Surrogate-model predictions

## KCl(110) [Fm-3m] covered by Nb<sub>3</sub>Te<sub>4</sub>(10-10) [P6<sub>3</sub>/m]
ML-predicted r²SCAN+rVV10 results
remark: this method failed a lab check: work of separation
work of separation: 0.5 J/m²

## SrHfO<sub>3</sub>(010) [Pnma] covered by Ga<sub>2</sub>AsP(001) [P-4m2] [zincblende (100)]
ML-predicted r²SCAN+rVV10 results
work of separation: 1.53 J/m²